Rough figures, taken from calculations and perturbed at random

[approximate hybrid DFT (HSE06)] rutile germanium dioxide (#136), Co interstitial migration, q = +3 (remark: At the highest saddle the closed shell isn't the lowest electronic state; If the spin changes on the way, to 4 unpaired electrons, the barrier in r2SCAN in the smaller cell could be as low as 1.75 eV; If the spin changes on the way, to 2 unpaired electrons, the barrier in r2SCAN could be as low as 1.59 eV; If the spin changes on the way, to 2 unpaired electrons, the barrier in HSE06 could be as low as 1.46 eV): migration barrier (along [1 -1 0]) = 2.79 eV